Mn1 O8 Se2 in No. 12 / ML-r2SCAN + SOC / k-linear spin-splitting coefficient of the valence band: 0.000 eV Å